* TiC(100) contact to GaTe monolayer: ML-r2SCAN+rVV10 work of separation without relaxation 0.36 J/m2